Surrogate-model predictions

formula	method	remark	work of separation [J/m²]
orthorhombic Zr₃AlN (021) on top of β-Co (110)	ML-estimated r²SCAN+rVV10	-	4.28
face-centered cubic Al (100) on top of WC-type ZrTe (112̄0)	ML-estimated r²SCAN+rVV10	-	1.49
orthorhombic V₂B₃ (010) on top of TaN (101̄0) (P6̄2m)	ML-estimated r²SCAN+rVV10	-	5.33
Pt (001) coating on RhSi (001) (FeSi structure)	ML-estimated r²SCAN+rVV10	this method has passed no lab check, and failed one on pairs that react	3.75
hexagonal Pt₂B (0001) on top of orthorhombic TiSi (110)	ML-estimated r²SCAN+rVV10	-	3.47
V (110) coating on Ti-terminated Ti₂GaC (0001) (211 MAX structure)	ML-estimated r²SCAN+rVV10	this method has passed no lab check, and failed one on pairs that react	4.7
hexagonal GaN (112̄0) on top of tetragonal WO₃ (001)	ML-estimated r²SCAN+rVV10	-	0.75
rhombohedral Bi (0001) on top of α-Ga (100)	ML-estimated r²SCAN+rVV10	-	0.64
full-Heusler Co₂FeAl (100) on top of TiSi₂ (010) (Cmcm)	ML-estimated r²SCAN+rVV10	-	4.55
tetragonal Mn₂Au (001) on top of orthorhombic Pd₃S (001)	ML-estimated r²SCAN+rVV10	-	3.22
trigonal NiTe₂ (0001) on top of hexagonal ZnS (0001)A	ML-estimated r²SCAN+rVV10	this method failed a lab check: work of separation	0.31
cubic InAs (110) on top of skutterudite IrAs₃ (110)	ML-estimated r²SCAN+rVV10	-	1.45
NiAs-type RhTe (101̄0) on top of hexagonal Nb₃S₄ (101̄0)	ML-estimated r²SCAN+rVV10	-	1.2
Ba (110) coating on TaSi₂ (0001) (C40 structure)	ML-estimated r²SCAN+rVV10	this method has passed no lab check, and failed one on pairs that react	1.99
Zn (0001) coating on Ni₂B (112) (CuAl2 structure)	ML-estimated r²SCAN+rVV10	this method has passed no lab check, and failed one on pairs that react	3.11
P4/mmm CoPt(001) on Pnnm RuAs2(101)	ML-estimated r²SCAN+rVV10	this method failed a lab check: work of separation	3.3